Machine-learning estimates for materials that may not exist (not calculations).

Crystal & Space group & Case & Method & Remark & Result \\
\hline
amorphous GaGeTe (atomic ratio Ga:Ge:Te = 19:45:36) & - & - & ML-r2SCAN+rVV10 & a learned potential made the glass & elastic modulus (E) 46.6 GPa \\
rhombohedral BiAlO$_3$(11-20) contacted by cubic TmAu(110) & - & - & ML-r2SCAN+rVV10 with HSE06 band edges & this method failed a lab check; 4f levels left out & φ$_{Bn}$ 0.57 eV \\
hexagonal PuOs$_3$B$_2$ & P6/mmm & - & ML-r2SCAN & - & predicted VBM–CBM gap 0.00 eV \\
amorphous GeSbSe (atomic ratio Ge:Sb:Se = 24:33:43) & - & - & ML-r2SCAN with HSE06's shift & a learned potential made the glass; this method failed a lab check & predicted Tauc bandgap E$_g$ 0.66 eV \\
tetragonal RbPb$_2$IBr$_4$ & I4/mcm & - & ML-r2SCAN & - & κ$_L$ (avg., isotopically pure, 300 K, r2SCAN-BTE) 0.46 W m⁻¹ K⁻¹ \\
cubic NB$_6$ & Pm-3m & (211)-oriented surface & ML-r2SCAN & - & WF 5.04 eV \\
orthorhombic Fe$_2$MgPt & Cmmm & - & ML-r2SCAN & - & modulus of rigidity (G) 65 GPa \\
monoclinic Na$_4$ScAl$_2$Si$_3$O$_{12}$Cl & Cc & - & ML-r2SCAN & - & κ$_L$ (avg., isotopically pure, 300 K, r2SCAN-BTE) 2.91 W m⁻¹ K⁻¹ \\
tetragonal Tb$_4$Hf$_3$In$_8$Au & I4/mmm & (114)-oriented surface & ML-r2SCAN & - & WF 3.96 eV \\
hexagonal ScRuGe & P-62m & neutral scandium vacancy, Sc-rich & ML-r2SCAN & - & E$_f$ 3.90 eV \\
orthorhombic vanadium(V) oxide & Pnma & hafnium substituting for vanadium & an ML model of the study of a defect (r2SCAN+rVV10, against HSE06's band edges) & further charges may be stable & defect formation energy at mid-gap under the most favorable growth conditions 2.31 eV \\
La4Rh3 on Ge(001) & - & - & ML-r2SCAN & - & interfacial energy -0.73 J m-2 \\
HfO$_2$(100) (polar orthorhombic hafnia type) with a Ga(010) overlayer & - & - & ML-r2SCAN+rVV10 with HSE06 band edges & - & φ$_{Bn}$ 1.76 eV \\
rhombohedral CsNiPbWN$_3$O$_{10}$ & R3 & - & ML-r2SCAN & - & incompressibility 41.0 GPa \\
triclinic Y$_3$Pd$_2$ZrAl$_3$ & P1 & - & ML-r2SCAN & - & ΔH$_f$ -0.70 eV atom⁻¹ \\
cubic HfO$_2$(111) covered by tetragonal ZnP$_2$(001) & - & - & ML-r2SCAN+rVV10 with HSE06 band edges & - & valence band offset (ZnP$_2$ relative to HfO$_2$) 2.81 eV \\